Neural-network predictions for materials that may not exist

| Crystal | Symmetry | System | Method | Remark | Result |
|---|---|---|---|---|---|
| YScO3/PbZr0.5Ti0.5O3 on LaScO3(001) | - | - | an ML model of a dielectric-dependent hybrid+SOC | this method failed a lab check | hole barrier from the first layer into the second -0.90 eV |
| InAs/In0.25Al0.75As0.125Sb0.875, pseudomorphic on In0.375Al0.625Sb(001) | - | - | ML-HSE06+SOC | this method failed a lab check | electron barrier from the first layer into the second 1.42 eV |
| Na2SrP4O12 | P4/nbm | - | ML-r2SCAN | - | bulk modulus 65 GPa |
| ScTa6Cr2Se18 | P-4m2 | - | ML-r2SCAN+rVV10 | - | formation energy -0.93 eV/atom |
| MgZr2O5 | P-1 | neutral vacant zirconium site (Va_{Zr}), Zr-rich | ML-r2SCAN | - | formation energy 15.03 eV |
| glassy Hf25Si3.4Zr3.1Sr2.7O65.8 | - | - | ML-r2SCAN+rVV10 | a learned potential made the glass | formation energy -3.63 eV/atom |
| largely disordered CaZr gate on a-ZrO2, interfacial oxygen 4.5 nm⁻² | - | - | ML-r2SCAN | a learned potential made the glass; this method failed a lab check | effective work function 3.49 eV |
| CuCoF3 | C2/m | - | ML-r2SCAN+U | - | mean electron effective mass 1.52 m_e |
| Sc2H2BrCl3(10-12) surface | P3m1 | - | ML-r2SCAN+rVV10 | - | surface energy 0.40 J/m2 |
| Fm-3m NaF(100) on P21/c As2Se3(010) | - | - | ML-r2SCAN+rVV10 | this method failed a lab check | work of separation 0.23 J/m² |
| cubic SiC2N4(110) grown on tetragonal ThOS(001) | - | - | ML-r2SCAN+rVV10 | this method failed a lab check | work of separation 0.38 J/m² |
| CaPuN2 | R-3m | P on Ca's site | ML-HSE06 | further charges may be stable | transition level above valence band (+1/0) 1.17 eV |